About these data: all values are estimated by a machine-learned model of the named method and are neither calculated nor measured. Some random noise has been added.

In the ML-r2SCAN meta-GGA description of the Au(001)/VN(110) stack with 1.50 ML of sulfur between the layers (remark: not checked against measurements), the relaxed work of separation is about 0.35 J/m².
At the ML-r²SCAN+rVV10 level, the work of adhesion (energy per area to part the interface into relaxed surfaces, leaving the impurity where the energy is lower) for In(101) on tetragonal zirconia-structured ZrO2(101) with hydrogen at a dose of 7.9e14 cm^-2 between them (remark: this method failed a lab check: a work of adhesion's change between two substrates) is 0.4 J/m².
Density functional theory with ML-r2SCAN meta-GGA puts the relaxed work of separation for the Al(111)/LiF(001) interface with 13.8 fluorine atoms per square nanometre (remark: not checked against measurements) at about 0.3 J/m².
For Na(110) bonded to SrF2(111) with 5.6 atoms/nm² of magnesium in between (remark: this method failed a lab check: a work of adhesion's change between two substrates), the work of separation at the ML-r²SCAN+rVV10 level of theory is 0.4 J/m².
For a layer of Cu(111) on a substrate of AlF3(01-12) with sulfur at a coverage of 1/4 ML sandwiched between them (remark: this method failed a lab check: a work of adhesion's change between two substrates), we find the ML-r²SCAN+rVV10 work of adhesion (energy per area to part the interface into relaxed surfaces, leaving the impurity where the energy is lower) to be 0.7 J/m².
The ML-r²SCAN+rVV10 data give the interfacial work of separation (both surfaces relaxed, impurity retained by the one that binds it more strongly) for In(101) on YAlO3(100) with an amount of fluorine equivalent to 1/4 ML trapped beneath the film (remark: this method failed a lab check: a work of adhesion's change between two substrates) as 1.4 J/m².
As for In(101) bonded to baddeleyite-structured ZrO2(111) with 8.1 atoms/nm² of oxygen in between (remark: not checked against measurements), the work of separation with ML-r2SCAN meta-GGA comes out at 0.8 J/m².
System: Cu(111) on NaTaO3(010) with hydrogen impurities at 1.1e15 cm⁻² between them (remark: not checked against measurements); functional: ML-r2SCAN meta-GGA; interfacial work of separation (both surfaces relaxed, impurity retained by the one that binds it more strongly): 0.2 J/m².
Evaluating the relaxed work of adhesion for a layer of Ir(111) on a substrate of PtCoO2(01-12) with 2.9 atoms of fluorine per square nanometre sandwiched between them (remark: this method has passed no lab check, and failed one on pairs that react) with ML-r²SCAN+rVV10 gives 2.1 J/m².
Density functional theory with ML-r²SCAN+rVV10 puts the work of separation after relaxation for the Cd(0001)/tetragonal zirconia-structured ZrO2(101) boundary decorated with 1.00 ML of oxygen (remark: this method failed a lab check: a work of adhesion's change between two substrates) at 0.15 J/m².
Result for Zr-ended SrZrO3(010) coated with TiN(001), with a sheet density of 1.1e15 nitrogen atoms per cm² at the boundary (remark: not checked against measurements), ML-r2SCAN meta-GGA level, relaxed work of separation (impurity left on the energetically preferred surface): 0.1 J/m².
With the ML-r2SCAN meta-GGA functional, the impurity-modified work of separation for Pd(001) on B-ended Mo2B(001) with 1.3e15 silicon atoms per square centimetre between them (remark: not checked against measurements) works out to about 3.0 J/m².
